# Approximate values from a learned model for known or invented materials

## ordered Ba0.5Sr0.5Ge3Se4 [Ccce, no. 68]
ML-r2SCAN+rVV10 results
mean electron effective mass: 0.36 electron masses

## K3Gd(PO4)2 [P2_1/m, no. 11]
ML-HSE06 with spin-orbit coupling where it matters, over all directions results
mean electron effective mass: 20.6 electron masses

## MgUSi4H18 [Pm]
ML-r2SCAN+rVV10 results
mean electron effective mass: 4.3 electron masses

## Li2Mo3Se3S [P1]
ML-r2SCAN+rVV10 results
mean electron effective mass: 1.25 electron masses

## K2CdSi2S6 [Cc, no. 9]
ML-r²SCAN results
mean electron effective mass: 0.64 electron masses

## YScGa2O6 [R3, no. 146]
ML-r²SCAN results
mean electron effective mass: 0.43 electron masses

## C16H11Cl2OP [P-1, no. 2]
ML-r2SCAN+rVV10 results
mean electron effective mass: 6.3 electron masses

## RaLaInTiO6 [Pc, no. 7]
ML-r2SCAN+U results
mean electron effective mass: 4.4 electron masses